Estimated by a model fitted to DFT

Compound; Method; Remark; Work of separation [J/m²]
B-ended aluminium diboride-structured TiB2(0001)–Zr(0001) interface; ML-r2SCAN+rVV10; this method has passed no lab check, and failed one on pairs that react; 7.4
Cc Cu2SiSe3(010)/Pnma LaGaO3(100) junction; ML-r2SCAN+rVV10; -; 1.5
Cmcm YGe3(010)/R-3m RbLaO2(10-14) junction; ML-r2SCAN+rVV10; this method failed a lab check: work of separation; 1.6
P4/mmm TaRu(101)/Fm-3m VN(100) junction; ML-r2SCAN+rVV10; -; 3.2
F-43m GaP(111)A/R-3m Ca2AsI(0001) junction; ML-r2SCAN+rVV10; -; 0.6
Ga2O3(11−20) (corundum type)–Ce(111) interface; ML-r2SCAN+rVV10; this method failed a lab check: a work of adhesion's change between two substrates; 2.8
Pm-3n V3Si(100) on Fm-3m LaS(100); ML-r2SCAN+rVV10; -; 1.9
P6/mmm ThNi2(0001)/Pnma BaH2(001) junction; ML-r2SCAN+rVV10; this method failed a lab check: work of separation; 1.8
C2/c Cu6Sn5(001) on Pm-3m K3OI(100); ML-r2SCAN+rVV10; this method failed a lab check: work of separation; 1.2
P-6m2 WC(11-20) on Fm-3m Pt(111); ML-r2SCAN+rVV10; -; 5.3
Ir(001) on SnO2(101) (rutile structure); ML-r2SCAN+rVV10; this method failed a lab check: a work of adhesion's change between two substrates; 2.3
Pm-3m MgPd(110)/Fd-3m LuIr2(100) junction; ML-r2SCAN+rVV10; -; 3.1
I4/mmm In(101)/P6_3/m PrBr3(10-10) junction; ML-r2SCAN+rVV10; this method failed a lab check: work of separation; 0.2
P4/mmm MnIr(110)/Fm-3m Rh(110) junction; ML-r2SCAN+rVV10; -; 4.9
I4/mmm In(110)/P4_2/mnm RuO2(100) junction; ML-r2SCAN+rVV10; -; 1.6
P-43m Cu3VSe4(110)/P6_3mc GaN(11-20) junction; ML-r2SCAN+rVV10; -; 0.9
Fm-3m Na2Te(110)/R-3m LaSb5O12(10-14) junction; ML-r2SCAN+rVV10; -; 0.9
Fm-3m Na2Se(110)/F-43m InP(110) junction; ML-r2SCAN+rVV10; -; 0.5
Fm-3m Rh(111)/I4/mmm Hf3Te2(001) junction; ML-r2SCAN+rVV10; -; 1.6
FeB-structured TiB(101)–Cu(001) interface; ML-r2SCAN+rVV10; this method has passed no lab check, and failed one on pairs that react; 3.2